Estimates, from a fitted model

For each compound: ML-estimated electron work function [eV]; ML-estimated Debye temperature θ_D [K]; ML-estimated energy of formation [eV/atom]; ML-estimated elastic modulus [GPa]
LaTeBr = 4.4, 200, -2.01, 57
Ba7Cr4O19 = 4.2, 300, -2.69, 70
Pd5Au = 5.3, 260, -0.04, 137
MoSc2 = 3.5, 310, -0.07, 91
YC = 2.8, 460, -0.56, 152
Zn0.54Fe0.46S = 4.9, 310, -0.80, 75
Cs2Hf4Pd3S12 = 3.4, 190, -1.37, 47.0
LiCa2Al(CN2)4 = 4.6, 470, -0.70, 76
BaFe1.79Co0.21As2 = 3.2, 300, -0.64, 101
Cs3Sm3CdTe3S4 = 3.9, 170, -1.69, 41.4
CeSi0.71B0.29Pt3 = 4.1, 230, -1.00, 162
Te5SiTl2 = 4.9, 120, -0.20, 23.9
Al0.05Cu0.95 = 4.7, 350, -0.03, 134
TiC0.9024N0.0576 = 4.3, 930, -1.00, 469
Co5Mo2 (R-3m) = 4.8, 500, -0.03, 308
Ce0.9Dy0.1B6.2 = 2.7, 670, -0.53, 274
NdTeSbSe2 = 5.0, 190, -1.10, 55
K2LuGeI9 = 4.7, 100, -1.10, 13.2
NiAsO = 5.0, 400, -0.83, 176
BaCuSe0.94S0.06F = 4.8, 260, -2.23, 70
LaO2 = 4.0, 410, -3.27, 162
InSeBr = 5.1, 150, -0.82, 26.9
Ti0.8Mn0.2 (R-3m) = 3.9, 380, -0.09, 128
Eu3K2Te3CoCl7 = 4.1, 160, -1.93, 28.5
CuCON = 5.3, 210, -0.30, 19.6
LaS3 = 4.8, 280, -1.66, 72
Ta3In = 4.4, 210, -0.03, 151
La3Fe0.96Ni0.04Se6 = 4.2, 220, -1.83, 64
Tb0.75Yb0.25 = 2.8, 140, -0.02, 36.0
CuBi(PO3)2 = 5.4, 320, -1.89, 72
EuLu2 = 2.7, 140, -0.07, 36.5
Te0.95W0.05O2 = 5.3, 250, -1.18, 58